Ba4RuH10 (I4/m) was studied in ML-r2SCAN, where its ΔE to next CB (same spin) equals 0.20 eV. Ca₂V₂O₉ (C2/c, No. 15) was studied in ML-r2SCAN, where its ΔE to next CB (same spin) equals 0.02 eV. CrCeSbO₆ (P4₂nm, No. 102) was studied in ML-r²SCAN+U, where its ΔE to next CB (same spin) equals 0.00 eV. Within ML-r2SCAN, ordered GdCuSTe₀.₅Se₀.₅ (P2₁, No. 4) is found to have a ΔE to next CB (same spin) of 0.13 eV. La₂NiMnO₆ (lanthanum nickel manganite) (C2/m, No. 12) was studied in ML-r²SCAN+U, where its ΔE to next CB (same spin) equals 1.16 eV. ScCeK₂Se₄ (P2/m, No. 10) was studied in ML-r²SCAN+rVV10, where its ΔE to next CB (same spin) equals 0.08 eV. CrHgClO₆ (P312, No. 149) was studied in ML-r2SCAN, where its ΔE to next CB (same spin) equals 0.73 eV. Within ML-r²SCAN+U+rVV10, ZnMnF4 (P21/c) is found to have a ΔE to next CB (same spin) of 1.86 eV.